Estimated by a model fitted to DFT

## interface between Ni(111) and Si-terminated Ti<sub>3</sub>SiC<sub>2</sub>(0001)
surrogate r2SCAN+rVV10 results
remark: this method has passed no lab check, and failed one on pairs that react
interfacial work of separation: 4.8 J m⁻²

## AuZn(110)/Ni<sub>2</sub>In<sub>3</sub>(10-10) stack
surrogate r2SCAN+rVV10 results
interfacial work of separation: 2.27 J m⁻²

## Rb<sub>2</sub>Te(111)/MgCl<sub>2</sub>(0001) stack
surrogate r2SCAN+rVV10 results
interfacial work of separation: 0.17 J m⁻²

## ZrSe<sub>3</sub>(001)/Sr<sub>2</sub>ZnN<sub>2</sub>(001) stack
surrogate r2SCAN+rVV10 results
interfacial work of separation: 0.75 J m⁻²

## Pb(111)/ThIr<sub>5</sub>(0001) stack
surrogate r2SCAN+rVV10 results
interfacial work of separation: 3.05 J m⁻²

## Tl(10-10)/IrSi(011) stack
surrogate r2SCAN+rVV10 results
interfacial work of separation: 1.7 J m⁻²

## Rb<sub>2</sub>TeCl<sub>6</sub>(111)/SnSb<sub>2</sub>Te<sub>4</sub>(0001) stack
surrogate r2SCAN+rVV10 results
interfacial work of separation: 0.21 J m⁻²

## MgTe(10-10)/Mg<sub>4</sub>Nb<sub>2</sub>O<sub>9</sub>(0001) stack
surrogate r2SCAN+rVV10 results
interfacial work of separation: 0.88 J m⁻²

## P-421c Pd4Se(110) on Fm-3m ThN(100)
surrogate r2SCAN+rVV10 results
interfacial work of separation: 3.6 J m⁻²

## SrSiO<sub>3</sub>(10-1)/SrZrN<sub>2</sub>(10-14) stack
surrogate r2SCAN+rVV10 results
interfacial work of separation: 0.76 J m⁻²

## Im-3m Ta(110) on P-4m2 InGaSb2(112) [zincblende (110)]
surrogate r2SCAN+rVV10 results
remark: this method failed a lab check: work of separation
interfacial work of separation: 2.39 J m⁻²

## Ra(110)/ZrRu(100) stack
surrogate r2SCAN+rVV10 results
interfacial work of separation: 2.03 J m⁻²

## Pnma NiGe(001) on Pm-3n V3Si(100)
surrogate r2SCAN+rVV10 results
interfacial work of separation: 3.57 J m⁻²

## Pm-3n Nb3Pt(111) on Fddd TiSi2(001)
surrogate r2SCAN+rVV10 results
interfacial work of separation: 4.04 J m⁻²

## interface between Tl(0001) and GaPO<sub>4</sub>(01−12)
surrogate r2SCAN+rVV10 results
remark: this method failed a lab check: a work of adhesion's change between two substrates
interfacial work of separation: 0.34 J m⁻²

## HoAs(100)/NaInSe<sub>2</sub>(10-14) stack
surrogate r2SCAN+rVV10 results
remark: this method failed a lab check: work of separation
interfacial work of separation: 1.05 J m⁻²

## Cmcm CrB(010) on Pnnm OsP2(010)
surrogate r2SCAN+rVV10 results
remark: this method failed a lab check: work of separation
interfacial work of separation: 3.8 J m⁻²

## K(110) on Sr-ended SrVO3(001) (cubic perovskite structure)
surrogate r2SCAN+rVV10 results
remark: this method has passed no lab check, and failed one on pairs that react
interfacial work of separation: 0.28 J m⁻²

## CuAu<sub>3</sub>(111)/Ir(111) stack
surrogate r2SCAN+rVV10 results
interfacial work of separation: 3.31 J m⁻²

## Lu(10-11)/NiAs(10-11) stack
surrogate r2SCAN+rVV10 results
interfacial work of separation: 3.87 J m⁻²

## Fm-3m SrTe(100) on P41212 TeO2(101)
surrogate r2SCAN+rVV10 results
interfacial work of separation: 0.75 J m⁻²

## Ti<sub>3</sub>InN(110)/YbIn(100) stack
surrogate r2SCAN+rVV10 results
interfacial work of separation: 3.02 J m⁻²

## Fm-3m Al(111) on P4/mmm K2PdCl4(001)
surrogate r2SCAN+rVV10 results
remark: this method failed a lab check: work of separation
interfacial work of separation: 0.2 J m⁻²

## WB(001)/rhombohedral Al<sub>2</sub>O<sub>3</sub>(01-12) stack
surrogate r2SCAN+rVV10 results
remark: this method failed a lab check: work of separation
interfacial work of separation: 1.56 J m⁻²

## Hf<sub>2</sub>Si(211)/CuAu(110) stack
surrogate r2SCAN+rVV10 results
interfacial work of separation: 3.69 J m⁻²

## TiAl<sub>3</sub>(101)/LaCuO<sub>2</sub>(11-20) stack
surrogate r2SCAN+rVV10 results
remark: this method failed a lab check: work of separation
interfacial work of separation: 1.64 J m⁻²

## interface between Be(0001) and HfC(110)
surrogate r2SCAN+rVV10 results
remark: this method has passed no lab check, and failed one on pairs that react
interfacial work of separation: 3.92 J m⁻²

## Ru<sub>5</sub>Si<sub>3</sub>(100)/NaInSe<sub>2</sub>(10-14) stack
surrogate r2SCAN+rVV10 results
remark: this method failed a lab check: work of separation
interfacial work of separation: 1.69 J m⁻²

## ScS(100)/CuGaO<sub>2</sub>(01-12) stack
surrogate r2SCAN+rVV10 results
remark: this method failed a lab check: work of separation
interfacial work of separation: 0.88 J m⁻²

## Ag<sub>2</sub>F(10-10)/V<sub>3</sub>B<sub>2</sub>(100) stack
surrogate r2SCAN+rVV10 results
interfacial work of separation: 3.93 J m⁻²

## ThTe(111)/Li(111) stack
surrogate r2SCAN+rVV10 results
interfacial work of separation: 1.11 J m⁻²

## Cu(111)/Na<sub>3</sub>As(0001) stack
surrogate r2SCAN+rVV10 results
remark: this method failed a lab check: work of separation
interfacial work of separation: 0.88 J m⁻²